gallium cobalt tantalum nitride Ga$_2$Co$_2$Ta$_2$N$_3$ (P$\bar{3}$m1, No. 164); ML-r2SCAN; estimated band gap: 0.00 eV